Neural-network predictions for real and hypothetical materials (not first-principles results):

[ML-r2SCAN] Ta3Ag on top of HfSiO4 (remark: a learned potential made the glass): unrelaxed W_sep = 1.13 J/m2
[ML-r2SCAN+U] Mn3Fe2(SeO3)6 (P21/c, monoclinic): formation enthalpy = -1.35 eV per atom
[ML-r2SCAN] FrGa3 (I-4m2, tetragonal), neutral Fr-site vacancy (V_Fr), at the Fr-rich extreme: ΔEf = 1.53 eV
[ML-r2SCAN] Ti8C4O3N (R-3m, rhombohedral), single N ↔ Ti site swap, charge: 0: E_f (close antisite pair) = 10.84 eV
[ML-r2SCAN] EuScPaSi2AsO12 (C2, monoclinic): valence-band hole effective mass = 6.1 m₀
[ML-HSE06] Bi4Sb3Te (C2/m, monoclinic): estimated band gap = 0.00 eV
[ML-r2SCAN] Si8AgGeMo24Pt (P4/m): formation enthalpy = -0.25 eV per atom
[ML-r2SCAN+U] Sr9Ni7O21 (R-3c, rhombohedral): αV/3 at 300 K = 11.2 ppm/°C
[ML-HSE06] MnInCr4S8 (F-43m, cubic): estimated band gap = 0.00 eV
[ML-r2SCAN] BaSrCu(130) surface (Immm, orthorhombic): work function = 2.45 eV
[ML-r2SCAN] TiNbVW(100) surface (F-43m, cubic): work function = 3.63 eV
[ML-r2SCAN] Ba4Y3Sc3Si6O24F2 (P-1): ε∞ = 3.26
[ML-r2SCAN with hybrid band edges] InGaP2–Y0.7Mg0.3O1.35 interface (remark: a learned potential made the glass; this method failed a lab check): conduction band offset (CBO, Y0.7Mg0.3O1.35 relative to InGaP2) = 1.67 eV
[ML-r2SCAN] YGa (I41/amd, tetragonal): unscreened plasma frequency = 2.66 eV
[ML-HSE06 with spin–orbit coupling] InAlAs (In content 62.5%)–MgZnS (Mg content 50%) heterointerface grown on InP(001) (remark: this method failed a lab check): conduction-band offset (Mg0.5Zn0.5S minus In0.625Al0.375As) = 0.49 eV
[ML-r2SCAN+rVV10] amorphous Fe91Y9 oxide (remark: a learned potential made the glass): E_form = -2.20 eV per atom